ML-HSE06+SOC predicts that the InxGa1−xSb (x = 0.0625)/InxAl1−xSb (x = 0.125) heterojunction, (001) orientation, at the in-plane lattice constant of GaAs (remark: this method failed a lab check) has a CBM of In0.125Al0.875Sb relative to In0.0625Ga0.9375Sb of -0.2 eV. an ML model of a learned potential gives glassy Ga31Al10Se18Te41 a ρ of 4.8 g/cm^3.